Estimates, from a fitted model

For each compound: ML-estimated band gap [electronvolts]; ML-estimated enthalpy of formation ΔH_f [eV/atom]; ML-estimated volume per atom [Å³]; ML-estimated bulk modulus B [GPa]
Ca₂Mg₅Si₈Cl₂O₂₂: 7.57 -3.2 12.3 104
K₂La₂P₂Se₉: 2.38 -1.2 29 23.4
Rb₃Co₃WO₉: 1.62 -1.8 15.5 62
LiAs₃BaS₆: 2.21 -0.79 24 23.6
Cs2SnBr2.04Cl3.96 (Fm-3m): 3.82 -1.7 33 10.5
NaRuAsO₆: 1.31 -1.4 12.1 68
Fe3As0.1P0.9O7: 2.57 -1.9 11.6 144
K₃Sr₄C₃O₉F₅: 6.38 -2.8 15.3 49.0